A fitted model's guesses for materials that may not exist

Task: estimate the ML-r2SCAN+rVV10 with HSE06 band edges result for Sn(100) on Zr-ended SrZrO3(010) (orthorhombic perovskite structure).
Answer: electron injection barrier 1.7 eV

Q: What does ML-r2SCAN+rVV10 with HSE06 band edges give for tungsten (110)/tantalum pentoxide (110) (B-type pentoxide structure)?
A: The electron injection barrier is 1.0 eV.

Task: estimate the ML-r2SCAN+rVV10 with HSE06 band edges result for tungsten (110)/lanthanum indate (001) (orthorhombic perovskite structure).
Answer: electron injection barrier 0.9 eV

Q: What does ML-r2SCAN+rVV10 with HSE06 band edges give for potassium (110)/yttrium phosphate (100) (zircon structure)?
A: The electron injection barrier is 2.1 eV.